Mg₂HgO₃ (magnesium mercury oxide) in P1̄, No. 2, antisite Hg on the O sublattice (Hg(O)) / ML-r2SCAN with HSE06 band edges (remark: further charges may be stable) / transition level ε(0/-) measured from the VBM: 2.61 eV
Ta2Pd3Se8 in Pbam, interstitial H / ML-DD-RSH-CAM (remark: further charges may be stable) / transition level ε(0/-) measured from the VBM: 1.12 eV
sodium silicide in C2/c, No. 15, Ga at the Si position (Ga(Si)) / ML-DD-RSH-CAM (remark: further charges may be stable) / transition level ε(0/-) measured from the VBM: 0.76 eV
lutetium stannate in Fd3̄m, No. 227, F at the O position (F(O)) / ML-r2SCAN with HSE06 band edges (remark: further charges may be stable) / transition level ε(0/-) measured from the VBM: 4.00 eV
CdSiAsP in Cc, No. 9, Al at the Si position (Al(Si)) / ML-HSE06 (remark: further charges may be stable) / transition level ε(0/-) measured from the VBM: 0.01 eV
palmierite (potassium lead sulfate), Ru at the Pb position (Ru(Pb)) / ML-r2SCAN with HSE06 band edges (remark: further charges may be stable) / transition level ε(0/-) measured from the VBM: 4.46 eV
Ba₆CaTi(BO₃)₆ in R3̄, No. 148, Al at the Ti position (Al(Ti)) / ML-DD-RSH-CAM (remark: further charges may be stable) / transition level ε(0/-) measured from the VBM: 2.14 eV
GaTaO4 in P2/c, W on Ta's site / ML-r2SCAN with HSE06 band edges (remark: further charges may be stable) / transition level ε(0/-) measured from the VBM: 4.37 eV